# Machine-learning estimates (not first-principles results)

According to ML-r²SCAN, BaRhAuAs₂ (No. 119) has an estimated energy band gap of 0.00 eV.
According to ML-r²SCAN+rVV10 with HSE06 band edges, Cmcm TiSi2(010) on P42/nmc ZrO2(001) (remark: this method failed a lab check) has an n-type SBH of 0.98 eV.
According to ML-r²SCAN, amorphous SiCaON (32.9 at.% Si, 4.5 at.% Ca, 46.9 at.% O and 15.6 at.% N) (remark: a learned potential made the glass) has a static relative permittivity εr of 6.12.
According to ML-HSE, V_Br in HoBr₃ (No. 176) (remark: further charges may be stable; 4f levels left out) has a (0/-1) thermodynamic transition level above the valence band edge of 4.18 eV.